Estimated by a model fitted to DFT

* P4$_2$/mmc PtS(100) covered by F$\bar{4}$3m InAs(110): surrogate r²SCAN+rVV10 work of separation 1.2 J m-2
* Fm-3m Pt(100) on Imm2 Cu2GeTe3(121): surrogate r²SCAN+rVV10 work of separation 3 J m-2